formula, space group, system, functional, remark, result
TmRuGe, Pnma, (201) surface plane, ML-DFT-r2SCAN, -, surface energy γ 1.60 J/m^2
ZrGe11P16, Pm, (010) surface plane, ML-DFT-r2SCAN, -, surface energy γ 0.61 J/m^2
La2InCu3Ge4, P-4m2, -, ML-DFT-r2SCAN, -, predicted energy gap 0.00 eV
amorphous In18Si19Se63, -, -, ML-DFT-r2SCAN, a learned potential made the glass, static dielectric constant ε_0 10.3
AlSiNi8Rh, P4/mmm, -, ML-DFT-r2SCAN, -, modulus of rigidity 99 GPa
ZnS1−xTex (x = 0.875)/In0.25Al0.75As0.75Sb0.25 interface grown on InP(001), -, -, ML-HSE06 + spin-orbit coupling, this method failed a lab check, valence band offset (first layer relative to the second layer) 0.01 eV
PdTcO4, P-1, -, ML-DFT-HSE06, -, predicted energy gap 1.33 eV
Sb (01-12)/monolayer PbI2 junction, -, -, ML-r²SCAN+rVV10, -, ideal work of separation (unrelaxed) 0.23 J/m^2